Estimated by a model fitted to DFT

P-3m1 Ag2F(10-10) covered by Fm-3m TiN(100) / ML-r2SCAN+rVV10 / interface separation energy 2 J/m2
P-3m1 CaZn2As2(0001) covered by P6_3/mmc La(0001) / ML-r2SCAN+rVV10 (remark: this method failed a lab check: work of separation) / interface separation energy 2 J/m2
Pnnm PtGe2(010) on I4/mcm Ba3TiS5(001) / ML-r2SCAN+rVV10 (remark: this method failed a lab check: work of separation) / interface separation energy 1 J/m2
Fm-3m Pb(111) covered by Fd-3m Ti2C(110) / ML-r2SCAN+rVV10 / interface separation energy 2.7 J/m2
I-42d CaGeN2(100) on Fm-3m SnTe(100) / ML-r2SCAN+rVV10 / interface separation energy 1.4 J/m2
I4/mmm In(101) covered by I4/mcm Zr2Si(101) / ML-r2SCAN+rVV10 / interface separation energy 2.3 J/m2
Fm-3m KH(110) on F-43m BeTe(110) / ML-r2SCAN+rVV10 / interface separation energy 1.1 J/m2
Fd-3m Y2Ti2O7(100) on P42/nmc ZrO2(001) / ML-r2SCAN+rVV10 / interface separation energy 2 J/m2
Pbcn Rh2S3(100) covered by Fd-3m ZnGa2O4(100) / ML-r2SCAN+rVV10 / interface separation energy 1.4 J/m2
Pm-3m PrCd(100) on Cmcm ScGe2(021) / ML-r2SCAN+rVV10 / interface separation energy 2.6 J/m2
Fm-3m GeTe(100) covered by Fm-3m TaC(100) / ML-r2SCAN+rVV10 (remark: this method failed a lab check: work of separation) / interface separation energy 0.8 J/m2
P-3m1 Nd2O2Se(0001) covered by Im-3m V(110) / ML-r2SCAN+rVV10 (remark: this method failed a lab check: work of separation) / interface separation energy 2.1 J/m2
Ia-3 Y2O3(110) covered by P6_3/mcm Hf5Si3(10-10) / ML-r2SCAN+rVV10 (remark: this method failed a lab check: work of separation) / interface separation energy 2.1 J/m2
R-3m NaScO2(10-14) covered by P6_3/mmc Ho(0001) / ML-r2SCAN+rVV10 (remark: this method failed a lab check: work of separation) / interface separation energy 1.2 J/m2
Pm-3m YMg(110) on Fm-3m K2Se(111) / ML-r2SCAN+rVV10 (remark: this method failed a lab check: work of separation) / interface separation energy 0.4 J/m2
R-3m Sr3V2O8(0001) covered by R-3c AlF3(10-11) / ML-r2SCAN+rVV10 / interface separation energy 0.5 J/m2
Pm-3m CsHgF3(100) covered by Fm-3m Ir(110) / ML-r2SCAN+rVV10 (remark: this method failed a lab check: work of separation) / interface separation energy 2.4 J/m2
R-3m NaTmS2(0001) covered by I4/m Ti4O5(101) / ML-r2SCAN+rVV10 (remark: this method failed a lab check: work of separation) / interface separation energy 1.6 J/m2
P2_1/c LaTaO4(001) covered by Pm-3m ScPt3(100) / ML-r2SCAN+rVV10 (remark: this method failed a lab check: work of separation) / interface separation energy 1.4 J/m2
I4/mmm TaNi2(110) covered by Pm-3m ScPd3(110) / ML-r2SCAN+rVV10 / interface separation energy 4.1 J/m2
P63/mmc Mg(0001) on I4/mcm Zr2Ni(110) / ML-r2SCAN+rVV10 / interface separation energy 2.3 J/m2
P4_2/nmc HfO2(100) covered by P4_12_12 SiO2(001) / ML-r2SCAN+rVV10 / interface separation energy 2.9 J/m2
P4_2/mnm SnO2(100) covered by R-3 CaSnF6(01-12) / ML-r2SCAN+rVV10 / interface separation energy 0.9 J/m2
Pna2_1 ZnGeN2(010) covered by Fm-3m CeO2(110) / ML-r2SCAN+rVV10 / interface separation energy 1.5 J/m2
R-3m Ti5Al2C3(0001) covered by P6_3/mcm Zr5Si3(0001) / ML-r2SCAN+rVV10 / interface separation energy 4 J/m2
P-4m2 AlInP2(100) [zincblende (110)] on P-6m2 InSe(0001) / ML-r2SCAN+rVV10 / interface separation energy 0.2 J/m2
Pm-3m LaPd3(111) on Pnma Ir2Si(001) / ML-r2SCAN+rVV10 / interface separation energy 3.2 J/m2
P6/mmm YSi2(10-10) covered by Pa-3 CoS2(100) / ML-r2SCAN+rVV10 / interface separation energy 2.3 J/m2
I4/m Ti4O5(101) on I41md NbAs(001) / ML-r2SCAN+rVV10 / interface separation energy 3.6 J/m2
Ag(001)–rhombohedral perovskite-type LaAlO3(10−10) interface / ML-r2SCAN+rVV10 (remark: this method failed a lab check: a work of adhesion's change between two substrates) / work of interfacial separation per unit area 0.7 J/m2
P6_3/m LaBr3(11-20) covered by P-3m1 Ta2C(0001) / ML-r2SCAN+rVV10 (remark: this method failed a lab check: work of separation) / interface separation energy 0.7 J/m2
I4_1/amd YSi2(103) covered by P6_3/mmc Co(10-10) / ML-r2SCAN+rVV10 / interface separation energy 3.2 J/m2